* monoclinic YNbO4 (010)/cubic BaF2 (111): ML-r2SCAN+rVV10 (remark: this method failed a lab check) work of separation per unit area 0.83 J m-2
* hexagonal Sm (0001)/hexagonal Ru7B3 (10-10): ML-r2SCAN+rVV10 (remark: this method failed a lab check) work of separation per unit area 4.27 J m-2
* Fm-3m NdSe(100) on P-3m1 Ge2As2Te5(0001): ML-r2SCAN+rVV10 (remark: this method failed a lab check) work of separation per unit area 0.91 J m-2
* tetragonal HfSiS (001)/L12 HfIr3 (111): ML-r2SCAN+rVV10 (remark: this method failed a lab check) work of separation per unit area 2.17 J m-2